These calculated values have been blurred a little, so none is exact

## 4H-SiC (P63mc), single F interstitial as a nearest neighbour of the S-on-C substitution
approximate HSE06 results
0/-1 level, VBM-referenced: 3.43 eV

## monoclinic HfO2, Al on Hf's site next to In on Hf's site
approximate HSE06 results
remark: the host may rearrange around Al_Hf–In_Hf(+1); a lower state of Al_Hf–In_Hf(+1) may be missing; the host may rearrange around Al_Hf–In_Hf(0)
+1/0 ionization level above the VBM: 0.25 eV

## monoclinic ZrO2, nitrogen at an oxygen site beside nitrogen at an oxygen site
approximate HSE06 results
transition level above valence band (+1/-2): 2.84 eV

## InGaZnO4 (P2/m), nearest-neighbour configuration of a vacant Zn site and the V_O defect, an ordered alloy
approximate HSE06 results
remark: at or just beyond a band edge in HSE06
E(0/-2) − E_VBM: 3.07 eV

## zinc-blende GaP (F-43m), H_i interstitial beside a Si_Ga substitution
approximate HSE06 results
E(+2/0) − E_VBM: 1.15 eV

## α-Al2O3, carbon atom occupying an aluminum site paired with a lanthanum atom occupying an aluminum site
approximate HSE06 results
remark: C_Al–La_Al(+3) may not be converged; the host may rearrange around C_Al–La_Al(+3)
+3/+2 ionization level above the VBM: -0.07 eV

## α-quartz SiO2, S_O-Cu_i pair
approximate HSE06 results
remark: S_O–Cu_i(+2) is lower with its parts further apart
+2/+1 ionization level above the VBM: 1.06 eV

## HfZrO4 (Pc), F on O's site next to Y on Hf's site, an ordered alloy
approximate HSE06 results
thermodynamic +1/0 level above the valence band: 1.14 eV

## wurtzite AlN (P63mc), Hf_Al-Si_Al complex
approximate HSE06 results
position of the 0/-1 level above the VBM: 4.72 eV

## silicon, cobalt atom at an interstitial site
approximate HSE06 results
thermodynamic +1/0 level above the valence band: 1.17 eV

## β-Ga2O3 (C2/m), C_O-In_Ga complex
approximate HSE06 results
-1/-2 level, VBM-referenced: 3.17 eV